* β-Al<sub>0.75</sub>In<sub>0.5</sub>Ga<sub>0.75</sub>O<sub>3</sub>/β-Al<sub>1.25</sub>In<sub>0.5</sub>Ga<sub>0.25</sub>O<sub>3</sub> heterojunction, coherently strained to (010)-oriented β-Al<sub>0.75</sub>Ga<sub>1.25</sub>O<sub>3</sub>: an ML model of a dielectric-dependent hybrid with spin–orbit coupling (remark: this method failed a lab check) electron barrier from the first layer into the second 0.47 eV
* BiGaO<sub>3</sub>/KNb<sub>x</sub>Sb<sub>1−x</sub>O<sub>3</sub> (x = 0.5) heterojunction, coherently strained to (001)-oriented SrTiO<sub>3</sub>: an ML model of a dielectric-dependent hybrid with spin–orbit coupling (remark: this method failed a lab check) electron barrier from the first layer into the second 0.51 eV
* YScO<sub>3</sub>/CaSnO<sub>3</sub> heterojunction, coherently strained to (001)-oriented GdScO<sub>3</sub>: an ML model of a dielectric-dependent hybrid with spin–orbit coupling (remark: this method failed a lab check) electron barrier from the first layer into the second -2.67 eV
* Sr<sub>x</sub>Ca<sub>1−x</sub>SnO<sub>3</sub> (x = 0.5)/SrTiO<sub>3</sub> heterojunction, coherently strained to (001)-oriented BaSnO<sub>3</sub>: an ML model of a dielectric-dependent hybrid with spin–orbit coupling (remark: this method failed a lab check) electron barrier from the first layer into the second 0.03 eV
* β-(Al<sub>x</sub>In<sub>1−x</sub>)<sub>2</sub>O<sub>3</sub> (x = 0.75)/β-(Al<sub>x</sub>Ga<sub>1−x</sub>)<sub>2</sub>O<sub>3</sub> (x = 0.75) heterojunction, coherently strained to (001)-oriented β-ScLuO<sub>3</sub>: an ML model of a dielectric-dependent hybrid with spin–orbit coupling (remark: this method failed a lab check) electron barrier from the first layer into the second 0.44 eV
* LaLu0.75Y0.25O3/KTa0.75Nb0.25O3 on LaScO3(001): an ML model of a dielectric-dependent hybrid with spin–orbit coupling (remark: this method failed a lab check) electron barrier from the first layer into the second -3.43 eV
* La<sub>x</sub>Bi<sub>1−x</sub>InO<sub>3</sub> (x = 0.5)/Sr<sub>x</sub>Pb<sub>1−x</sub>HfO<sub>3</sub> (x = 0.5) heterojunction, coherently strained to (001)-oriented NaTaO<sub>3</sub>: an ML model of a dielectric-dependent hybrid with spin–orbit coupling (remark: this method failed a lab check) electron barrier from the first layer into the second -0.14 eV
* β-Ga<sub>2</sub>O<sub>3</sub>/β-(Al<sub>x</sub>Ga<sub>1−x</sub>)<sub>2</sub>O<sub>3</sub> (x = 0.75) heterojunction, coherently strained to (010)-oriented β-Ga<sub>2</sub>O<sub>3</sub>: an ML model of a dielectric-dependent hybrid with spin–orbit coupling (remark: this method failed a lab check) electron barrier from the first layer into the second 1.46 eV
* β-Ga2O3/β-Al0.25Ga1.75O3 on β-Al0.75In0.25GaO3(−201): an ML model of a dielectric-dependent hybrid with spin–orbit coupling (remark: this method failed a lab check) electron barrier from the first layer into the second 0.17 eV
* β-Al1.25In0.25Ga0.5O3/β-Al0.5Ga1.5O3 on β-Al0.25In0.25Ga1.5O3(010): an ML model of a dielectric-dependent hybrid with spin–orbit coupling (remark: this method failed a lab check) electron barrier from the first layer into the second -0.28 eV
* β-(Al<sub>x</sub>In<sub>1−x</sub>)<sub>2</sub>O<sub>3</sub> (x = 0.75)/β-AlGaO<sub>3</sub> heterojunction, coherently strained to (−201)-oriented β-Al<sub>1.25</sub>In<sub>0.25</sub>Ga<sub>0.5</sub>O<sub>3</sub>: an ML model of a dielectric-dependent hybrid with spin–orbit coupling (remark: this method failed a lab check) electron barrier from the first layer into the second -0.12 eV
* PbSnO<sub>3</sub>/Ba<sub>0.5</sub>Sr<sub>0.5</sub>Sn<sub>0.75</sub>Ge<sub>0.25</sub>O<sub>3</sub> heterojunction, coherently strained to (001)-oriented LaScO<sub>3</sub>: an ML model of a dielectric-dependent hybrid with spin–orbit coupling (remark: this method failed a lab check) electron barrier from the first layer into the second -0.83 eV
* BaZr0.25Ti0.75O3/PbHf0.25Ti0.75O3 on PbHfO3(001): an ML model of a dielectric-dependent hybrid with spin–orbit coupling (remark: this method failed a lab check) electron barrier from the first layer into the second -0.06 eV
* β-Al<sub>0.75</sub>In<sub>0.5</sub>Ga<sub>0.75</sub>O<sub>3</sub>/β-(Al<sub>x</sub>Ga<sub>1−x</sub>)<sub>2</sub>O<sub>3</sub> (x = 0.125) heterojunction, coherently strained to (001)-oriented β-AlGaO<sub>3</sub>: an ML model of a dielectric-dependent hybrid with spin–orbit coupling (remark: this method failed a lab check) electron barrier from the first layer into the second 0.27 eV
* K<sub>0.5</sub>Na<sub>0.5</sub>Ta<sub>0.5</sub>Sb<sub>0.5</sub>O<sub>3</sub>/LaScO<sub>3</sub> heterojunction, coherently strained to (001)-oriented AgTa<sub>0.25</sub>Nb<sub>0.75</sub>O<sub>3</sub>: an ML model of a dielectric-dependent hybrid with spin–orbit coupling (remark: this method failed a lab check) electron barrier from the first layer into the second 1.49 eV
* Ba<sub>x</sub>Sr<sub>1−x</sub>HfO<sub>3</sub> (x = 0.5)/Ba<sub>0.5</sub>Pb<sub>0.5</sub>Hf<sub>0.25</sub>Ti<sub>0.75</sub>O<sub>3</sub> heterojunction, coherently strained to (001)-oriented KTa<sub>0.75</sub>Nb<sub>0.25</sub>O<sub>3</sub>: an ML model of a dielectric-dependent hybrid with spin–orbit coupling (remark: this method failed a lab check) electron barrier from the first layer into the second -2.11 eV